Machine-learning estimates, not calculations

Calculations on a pair made of a substitutional Hf impurity at the Ce site and a Cr interstitial defect (Hf_Ce–Cr_i) in ceria (CeO2) with ML-predicted DFT-HSE06 (remark: shallow levels aren't counted) yield a (+3/+2) defect level below the bottom of the conduction band of 1.54 eV. Calculations on Te on N's site next to a vacancy of N in β-Si3N4 (P63/m) with ML-predicted DFT-HSE06 (remark: shallow levels aren't counted) yield a (-2/-3) defect level below the bottom of the conduction band of 0.14 eV.